Properties predicted by machine learning for real and hypothetical materials (not calculations):

BaGa2Be3 (R-3m, no. 166) by ML-DFT (r2SCAN) => shear modulus 38.6 GPa
LaPdAuSn (R-3m, no. 166) by ML-DFT (r2SCAN) => shear modulus 21.5 GPa
MnNiRh (Cm, no. 8) by ML-DFT (r2SCAN) => shear modulus 82 GPa
Cu3Nb2N3S (P21) by ML-r²SCAN+rVV10 => shear modulus 60 GPa